According to ML-r2SCAN+rVV10, amorphous Ti74B19Zn7 oxide (remark: a learned potential made the glass) has a density of 3.70 g/cm3.

According to ML-r2SCAN+rVV10, melt-quenched amorphous Hf0.49Bi0.28Si0.23O0.74N0.74 (remark: a learned potential made the glass) has a density of 8.18 g/cm3.